Crystal	Symmetry	Theory	Result
Ba2Se3S	P1	ML-r2SCAN and r2SCAN+rVV10	optical permittivity ε$_{opt}$ 5.69
Rb$_2$O	Fm$\bar{3}$m, cubic	ML-r2SCAN and r2SCAN+rVV10	optical permittivity ε$_{opt}$ 3.19
CoAs2Te2O10	P-31m	ML-HSE06, on the structure from r2SCAN+U	optical permittivity ε$_{opt}$ 4.48
Eu3AgO6	P-1	ML-HSE	optical permittivity ε$_{opt}$ 5.23
SrMgNi$_4$O$_6$	P312, trigonal	ML-PBEsol+U	optical permittivity ε$_{opt}$ 5.35
PbPdF$_4$	I4/mcm, tetragonal	ML-r²SCAN	optical permittivity ε$_{opt}$ 3.47
AuAlS$_2$	P3m1, trigonal	ML-HSE	optical permittivity ε$_{opt}$ 7.12
Zn$_2$H$_3$Cl	P$\bar{4}$3m, cubic	ML-r²SCAN	optical permittivity ε$_{opt}$ 3.42
Zn$_2$Ga$_2$O$_5$	C222$_1$, orthorhombic	ML-r²SCAN	high-frequency dielectric constant ε$_∞$ (r2SCAN) 3.80
Ti$_2$Mn$_2$Ga$_4$Pd$_2$O$_{15}$	R3, rhombohedral	ML-HSE	optical permittivity ε$_{opt}$ 5.71
Ca$_2$SnSiO$_4$I$_2$	P$\bar{1}$, triclinic	ML-HSE	optical permittivity ε$_{opt}$ 3.68
Sr$_3$WO$_6$	Pca2$_1$, orthorhombic	ML-r²SCAN	high-frequency dielectric constant ε$_∞$ (r2SCAN) 3.76